Surrogate-model predictions

A pair made of an iron interstitial and an iron interstitial in monoclinic hafnia in P21/c, no. 14 was studied in surrogate DFT-HSE06, where its binding energy (neutral pair from neutral constituents, positive = bound) equals 0.46 eV.